{"formula": "monolayer MoS2 on Nb(110)", "xc": "ML-r²SCAN+rVV10", "unrelaxed work of separation [J/m²]": 2.29}
{"formula": "tantalum(110) contact to 1L-WS2", "xc": "ML-r²SCAN+rVV10", "unrelaxed work of separation [J/m²]": 1.81}
{"formula": "cobalt disilicide (110) contact to 1L-PtS2", "xc": "ML-r²SCAN+rVV10", "unrelaxed work of separation [J/m²]": 1.09}
{"formula": "monolayer GaTe on Co(10-10)", "xc": "ML-r²SCAN+rVV10", "unrelaxed work of separation [J/m²]": 1.02}
{"formula": "PdBi2 contact to 1L-PdSe2", "xc": "ML-r²SCAN+rVV10", "unrelaxed work of separation [J/m²]": 0.44}
{"formula": "hafnium(10-10) contact to 1L-BiOI", "xc": "ML-r²SCAN+rVV10", "unrelaxed work of separation [J/m²]": 1.11}
{"formula": "palladium(100) contact to 1L-α-In2Se3 (tetrahedral indium down)", "xc": "ML-r²SCAN+rVV10", "unrelaxed work of separation [J/m²]": 1.85}
{"formula": "aluminum(110) contact to 1L-WSSe (S side down)", "xc": "ML-r²SCAN+rVV10", "unrelaxed work of separation [J/m²]": 0.59}